Pnna GeAsSe(001) on I41/amd TiO2(112) by ML-r2SCAN+rVV10 with HSE06 band edges => valence band offset E$_v$(GeAsSe) − E$_v$(TiO$_2$) 2.23 eV